# Neural-network predictions for possibly hypothetical materials

## Rb3Yb4I11 [No. 15]
ML-HSE results
predicted lowest direct bandgap including spin-orbit interaction: 2.53 eV